Machine-learning estimates, not calculations

[surrogate r²SCAN+rVV10] Ti(0001)/LuIr2(100): work of separation = 5 J/m²
[surrogate r²SCAN+rVV10] TiSi(001)/CaCrO4(100) (remark: this method failed a lab check: work of separation): work of separation = 1.6 J/m²
[surrogate r²SCAN+rVV10] ScPt(111)/AlP(100) (remark: this method failed a lab check: work of separation): work of separation = 2.3 J/m²
[surrogate r²SCAN+rVV10] SrSn2As2(0001)/HfSe3(001) (remark: this method failed a lab check: work of separation): work of separation = 0.4 J/m²
[surrogate r²SCAN+rVV10] AgLaOS(001)/Sr3Sn2O7(100): work of separation = 1.3 J/m²
[surrogate r²SCAN+rVV10] InTe(111)/KTaO3(110) (remark: this method failed a lab check: work of separation): work of separation = 0.8 J/m²
[surrogate r²SCAN+rVV10] Ir(111)/HfC(100): work of separation = 3.6 J/m²
[surrogate r²SCAN+rVV10] Ti2AlN(10-10)/YPO4(100) (remark: this method failed a lab check: work of separation): work of separation = 0.6 J/m²